# Neural-network predictions for possibly hypothetical materials

When the (001) surface of Pd8SnAs2 (P-1) is calculated with ML-r2SCAN, the WF is 4.74 eV.

When Lu2ZnO4 (Cmc21) is calculated with ML-HSE06, the high-frequency dielectric constant is 3.80.

We ran ML-r2SCAN with HSE06 band edges on a TiIr₃/ZnO (0001) Schottky junction (remark: this method failed a lab check) and found that its Schottky barrier height for electrons is -0.64 eV.

When SrVO3 on CdTe(001) is calculated with ML-r2SCAN, the interface energy E_int is 0.05 J/m2.

We ran ML-r2SCAN+rVV10 on zirconium-tellurium glass (25 at.% Zr and 75 at.% Te) (remark: a learned potential made the glass) and found that its elastic modulus (E) is 25.7 GPa.

We ran ML-HSE06+SOC on the InAlAs (In fraction 0.4375)/InGaP (In fraction 0.3125) heterojunction on InP(001) (remark: this method failed a lab check) and found that its valence-band edge of In₀.₄₃₇₅Al₀.₅₆₂₅As above that of In₀.₃₁₂₅Ga₀.₆₈₇₅P is -0.14 eV.

When NaSnVO5 (C2/c) is calculated with ML-HSE06, the high-frequency dielectric constant is 3.45.

We ran ML-r2SCANh on Na3Sc2PuS6 (C2/m) (remark: without LO-TO splitting) and found that its top zone-centre optical mode is 323 cm-1.

When I-42d AgAlS2(101) on P3121 Te(10-10) is calculated with ML-r2SCAN+rVV10 with HSE06 band edges, the valence-band edge of AgAlS₂ above that of Te is -1.26 eV.

When a neutral Si vacancy in RuSi (P-6m2) (Si-rich) is calculated with ML-r2SCAN, the E_f is 2.28 eV.

When a neutral N vacancy in Ti3N4 (Fd-3m) (N-rich) is calculated with ML-r2SCAN, the E_f is 1.41 eV.

We ran ML-r2SCAN on NaTaWSi₄O₁₄ (Pc) and found that its B_0 is 62 GPa.